Values estimated by a neural network for possibly hypothetical materials (not simulated directly):

Q: What does ML-r²SCAN, without spin-orbit coupling, over all directions give for Sr2Pr3Y3H4N6 (#2)?
A: The electron effective mass is 0.89 m0.

Task: estimate the ML-DFT (r2SCAN) result for KAgTa2Si4O14 (#7).
Answer: electron effective mass 3.5 m0

Q: What does ML-DFT (r2SCAN) give for La11Sb3O24 (#1)?
A: The electron effective mass is 0.78 m0.

Task: estimate the ML-r²SCAN+rVV10 result for Cs2PbI3Cl (#71).
Answer: electron effective mass 0.30 m0

Q: What does ML-DFT (r2SCAN) give for Ag3Y2AcS6 (#12)?
A: The electron effective mass is 0.74 m0.

Q: What does ML-DFT (r2SCAN) give for Mg6RuO8 (#225)?
A: The electron effective mass is 4.5 m0.

Task: estimate the ML-DFT (r2SCAN) result for La2SbO5 (I4/m).
Answer: electron effective mass 1.38 m0

Task: estimate the ML-r²SCAN+rVV10 result for NaMnBr2 (#227).
Answer: electron effective mass 1.17 m0

Task: estimate the ML-DFT (r2SCAN) result for CuCa2UO6 (#148).
Answer: electron effective mass 7.1 m0

Task: estimate the ML-r²SCAN+U result for C12H20CoN2O12 (P-1).
Answer: electron effective mass 8.8 m0

Task: estimate the ML-DFT (r2SCAN) result for Lu3NbO7 (Cm).
Answer: electron effective mass 3.5 m0

Q: What does ML-r²SCAN+U give for ErGeW2O9 (#217)?
A: The electron effective mass is 3.5 m0.